Q: What does ML-r2SCAN+rVV10 give for Cu2LaZrSb2 (space group P-3m1)?
A: The B0 is 99 GPa.

Task: estimate the ML-r2SCAN meta-GGA result for alpha-AlCuCl4 (evaluated at temperature T = 300 K).
Answer: isotopically pure lattice thermal conductivity 0.60 W/(m·K)